# ML estimates (not first-principles results)

Crystal & Symmetry & Functional & Remark & Result \\
\hline
amorphous Sn62In21Si17 oxide & - & ML-r2SCAN+rVV10 & a learned potential made the glass & Young's modulus 111 GPa \\
silicon lanthanum aluminum oxynitride glass (La/(Si+La+Al) = 0.34, Al/(Si+La+Al) = 0.04, N/(N+O) = 0.3) & - & ML-r2SCAN & a learned potential made the glass & formation energy -2.62 eV/atom \\
Fe1 Ge5 La3 Ni2 Sr2 & Pmm2 & ML-r2SCAN & - & formation energy -0.68 eV/atom \\
a-HfO$_{2}$ with a crystalline VWN$_{2}$ overlayer & - & ML-r2SCAN & a learned potential made the glass & unrelaxed work of separation 2.26 J/m² \\
B4 Cd1 Ni6 Zn1(0 1 0) slab & Cm & ML-r2SCAN & - & adsorption energy of H by r2SCAN -0.64 eV \\
Y$_{0.03}$Si$_{0.42}$Se$_{0.55}$ glass & - & ML-r2SCAN with HSE06's shift & a learned potential made the glass; this method failed a lab check & predicted Tauc gap 2.19 eV \\
NbNiTe$_{5}$ homobilayer & - & ML-r2SCAN+rVV10 & this method failed a lab check & work of separation 0.351 J/m² \\
Li1 N13 Na3 Ta9 & C2/m & ML-r2SCAN & - & mean linear thermal expansion at 300 K 8.6 ppm/K \\
Ge3 La2 Rh4 Zr1 & P$\bar{4}$m2 & ML-r2SCAN & - & plasma frequency 2.78 eV \\
Ge$_{0.11}$Sb$_{0.23}$Se$_{0.66}$ glass & - & ML-r2SCAN+rVV10 & a learned potential made the glass & density 4.79 g/cm³ \\
junction between KTa$_{x}$Sb$_{1-x}$O$_{3}$ (x = 0.25) and YAlO$_{3}$ (substrate: SrTiO$_{3}$(001)) & - & an ML model of a dielectric-dependent hybrid with spin–orbit coupling & this method failed a lab check & electron barrier from the first layer into the second 3.95 eV \\
Al1 F6 Sr1 & Fm$\bar{3}$m & ML-r2SCAN, from the Fermi surface & - & mean plasma frequency 0.90 eV \\
Bi2 Cr2 Cu5 Pd5 & Pm$\bar{3}$m & ML-r2SCAN & - & shear modulus 35.4 GPa \\
Hf$_{0.94}$Si$_{0.05}$La$_{0.01}$O$_{2}$ glass & - & ML-r2SCAN+rVV10 & a learned potential made the glass & density 9.14 g/cm³ \\
Fm-3m Ag(111) on P63/mmc MgMoN2(0001), fit 3 & - & ML-r2SCAN+rVV10 with HSE06 band edges & this method failed a lab check & electron barrier 1.57 eV \\
junction between Zn$_{0.1875}$Cd$_{0.4375}$Mg$_{0.375}$S and AlAs$_{1-x}$P$_{x}$ (x = 0.875) (substrate: ZnSe(001)) & - & ML-HSE06 with spin–orbit coupling & this method failed a lab check & hole barrier from the first layer into the second -1.13 eV \\